Task: estimate the ML-r²SCAN+rVV10 result for tantalum (110) [Im-3m] on a bismuth vanadate (010) [C2/c] substrate (remark: this method failed a lab check).
Answer: work of separation 3.05 J/m^2

Q: What does ML-r²SCAN+rVV10 give for niobium phosphide (103) [I4_1md] on a HfPdSn (110) [F-43m] substrate (remark: this method failed a lab check)?
A: The work of separation is 2.80 J/m^2.

Q: What does ML-r²SCAN+rVV10 give for lead chlorofluoride (001) [P4/nmm] on a SrMg2Sb2 (0001) [P-3m1] substrate (remark: this method failed a lab check)?
A: The work of separation is 0.42 J/m^2.

Task: estimate the ML-r²SCAN+rVV10 result for ruthenium dioxide (110) [P4_2/mnm] on a BaAu2O4 (100) [I4_1/a] substrate (remark: this method failed a lab check).
Answer: work of separation 1.95 J/m^2

Task: estimate the ML-r²SCAN+rVV10 result for cobalt disilicide (110) [Fm-3m] on a LiGa (100) [Fd-3m] substrate (remark: this method failed a lab check).
Answer: work of separation 2.10 J/m^2

Task: estimate the ML-r²SCAN+rVV10 result for holmium monotelluride (100) [Fm-3m] on a silver metasilicate (001) [P2_12_12_1] substrate (remark: this method failed a lab check).
Answer: work of separation 2.34 J/m^2

Q: What does ML-r²SCAN+rVV10 give for titanium (10-10) [P6_3/mmc] on a magnesium ditelluride (100) [Pa-3] substrate (remark: this method failed a lab check)?
A: The work of separation is 2.79 J/m^2.

Q: What does ML-r²SCAN+rVV10 give for C2/m NbSb2(20-1) on Pm-3m SrTiO3(100) (remark: this method failed a lab check)?
A: The work of separation is 0.59 J/m^2.

Task: estimate the ML-r²SCAN+rVV10 result for cadmium chloride (0001) [R-3m] on a dititanium oxide (01-11) [P-3m1] substrate (remark: this method failed a lab check).
Answer: work of separation 1.03 J/m^2

Q: What does ML-r²SCAN+rVV10 give for Fm-3m MgS(100) on Fm-3m RbF(100) (remark: this method failed a lab check)?
A: The work of separation is 0.40 J/m^2.

Task: estimate the ML-r²SCAN+rVV10 result for MgAl2C2 (0001) [P-3m1] on a hafnium oxide (111) [Fm-3m] substrate (remark: this method failed a lab check).
Answer: work of separation 1.27 J/m^2

Q: What does ML-r²SCAN+rVV10 give for P-3m1 SnSe2(0001) on P4/nmm SrTiN2(001) (remark: this method failed a lab check)?
A: The work of separation is 0.66 J/m^2.

Task: estimate the ML-r²SCAN+rVV10 result for Pnma PtGe(001) on R-3m Ba2NF(01-12), fit 2 (remark: this method failed a lab check).
Answer: work of separation 1.29 J/m^2

Q: What does ML-r²SCAN+rVV10 give for Fm-3m Al(100) on Pmn21 WTe2(001) (remark: this method failed a lab check)?
A: The work of separation is 0.48 J/m^2.

Q: What does ML-r²SCAN+rVV10 give for magnesium carbonate (10-14) [R-3c] on a Bi2Te2S (0001) [R-3m] substrate (remark: this method failed a lab check)?
A: The work of separation is 0.23 J/m^2.

Task: estimate the ML-r²SCAN+rVV10 result for scandium fluoride (100) [Pm-3m] on a LaPd3 (100) [Pm-3m] substrate (remark: this method failed a lab check).
Answer: work of separation 1.22 J/m^2

Q: What does ML-r²SCAN+rVV10 give for molybdenum disulfide (0001) [P6_3/mmc] on an aluminum antimonide (110) [F-43m] substrate (remark: this method failed a lab check)?
A: The work of separation is 0.21 J/m^2.

Q: What does ML-r²SCAN+rVV10 give for iridium (111) [Fm-3m] on an AgScSe2 (10-10) [P-3m1] substrate (remark: this method failed a lab check)?
A: The work of separation is 2.06 J/m^2.

Q: What does ML-r²SCAN+rVV10 give for barium stannate (100) [Pm-3m] on a zirconium trisulfide (001) [P2_1/m] substrate (remark: this method failed a lab check)?
A: The work of separation is 0.45 J/m^2.

Q: What does ML-r²SCAN+rVV10 give for C2/m NbTe2(20-1) on I-4 InPS4(100) (remark: this method failed a lab check)?
A: The work of separation is 0.17 J/m^2.

Task: estimate the ML-r²SCAN+rVV10 result for Ba4Sb2O (001) [I4/mmm] on a barium peroxide (001) [I4/mmm] substrate (remark: this method failed a lab check).
Answer: work of separation 0.67 J/m^2

Q: What does ML-r²SCAN+rVV10 give for aluminum (100) [Fm-3m] on a trinickel diselenide (10-11) [R32] substrate (remark: this method failed a lab check)?
A: The work of separation is 1.64 J/m^2.

Task: estimate the ML-r²SCAN+rVV10 result for niobium-tin (100) [Pm-3n] on a Pd3B (010) [Pnma] substrate (remark: this method failed a lab check).
Answer: work of separation 4.09 J/m^2

Task: estimate the ML-r²SCAN+rVV10 result for zinc chloride (010) [Pna2_1] on a calcium stannate (0001) [R-3] substrate (remark: this method failed a lab check).
Answer: work of separation 0.52 J/m^2